| Formula | Functional | Result |
|---|---|---|
| KI (110) on rhombohedral GeTe (11-20), fit 2 | ML-r²SCAN+rVV10 with HSE06 band edges | VBM of KI relative to GeTe -1.91 eV |
| RuP<sub>2</sub> (101) on CuScO<sub>2</sub> (11-20) | ML-r²SCAN+rVV10 with HSE06 band edges | VBM of RuP<sub>2</sub> relative to CuScO<sub>2</sub> 1.10 eV |
| I-42d CuGaSe2(101) on Pm-3m Mg3NF3(100), fit 2 | ML-r²SCAN+rVV10 with HSE06 band edges | VBM of CuGaSe<sub>2</sub> relative to Mg<sub>3</sub>NF<sub>3</sub> 1.80 eV |
| SrTe (100) on CaCN<sub>2</sub> (01-12) | ML-r²SCAN+rVV10 with HSE06 band edges | VBM of SrTe relative to CaCN<sub>2</sub> 1.42 eV |